Machine-learning estimates.

crystal & space group & theory & Debye sound velocity v$_D$ [km s⁻¹] \\
\hline
YAu2Ga2 & I4/mmm & ML-r²SCAN & 1.64 \\
Bi2Ru3Zn & P63/mmc & ML-r²SCAN & 1.91 \\